| crystal | space group | method | remark | result |
|---|---|---|---|---|
| amorphous Fe42B43C6Mo9 | - | ML-DFT (r2SCAN) | a learned potential made the glass; the modulus is about 15% above a fully relaxed glass's | modulus of elasticity 234 GPa |
| Ta₃Rh₂₀B₆ | P4₂/mmc, no. 131 | ML-DFT (r2SCAN) | - | plasma frequency ωp 3.41 eV |